Surrogate-model predictions for possibly hypothetical materials

ML-r2SCAN meta-GGA predicts that TaV2Rh [Ama2] has a minimum plasma frequency of 3.4 eV.

ML-r2SCAN meta-GGA predicts that MgHfN2 [R-3m] (calculated at 300 K) has a lattice thermal diffusivity of 6 mm²/s.

ML-r2SCAN meta-GGA predicts that Mg3AuGa3Ge2 [P-62m] has a Debye temperature θD of 257 K.

ML-r²SCAN + SOC gives LiP4N7 [C2/c] a conduction band spin-splitting energy of 0 meV.